Crystal & Symmetry & Method & Remark & Result \\
\hline
SrAg$_{2}$Sn$_{4}$Se$_{3}$S$_{4}$ & No. 2 & ML-r²SCAN+rVV10 & - & shear modulus 17.3 GPa \\
In$_{0.9375}$Ga$_{0.0625}$As$_{0.625}$P$_{0.375}$/In$_{x}$Al$_{1-x}$As (x = 0.375) (substrate: GaAs$_{0.75}$Sb$_{0.25}$(001)) & - & ML-HSE06 with spin–orbit coupling & this method failed a lab check & electron barrier from the first layer into the second 0.75 eV \\
amorphous Sn86Fe7Zn7 oxide & - & ML-r²SCAN+rVV10 & a learned potential made the glass & formation energy -1.74 eV/atom \\
Ba$_{5}$Ir$_{6}$S$_{5}$O$_{24}$ & No. 99 & ML-r²SCAN & - & bulk modulus 79 GPa \\